Estimates for ideal, clean interfaces

Task: estimate the ML-r2SCAN+rVV10 result for a Re(0001)/BaO-terminated cubic perovskite-type BaSnO3(001) stack (remark: this method failed a lab check: a work of adhesion's change between two substrates).
Answer: work of separation 0.93 J/m²

Task: estimate the ML-r2SCAN+rVV10 result for the CuS(0001)/Tm2O2S(0001) interface (remark: this method failed a lab check: work of separation).
Answer: work of separation 1.46 J/m²